Predictions of a model fitted to DFT.

Crystal  Symmetry  System  Method  Work function Φ [eV]
orthorhombic GeTe<sub>5</sub>(021) slab  #63  -  ML-r2SCAN+D4  4.80
trigonal La<sub>2</sub>Y(11-20) slab  #164  -  ML-r2SCAN+rVV10  3.16
YZr6Sc2Ta3C12  P2/m  (101) surface  ML-r2SCAN  3.79
hexagonal CuAg<sub>2</sub>Zn<sub>3</sub>(11-21) slab  #189  -  ML-r2SCAN  4.50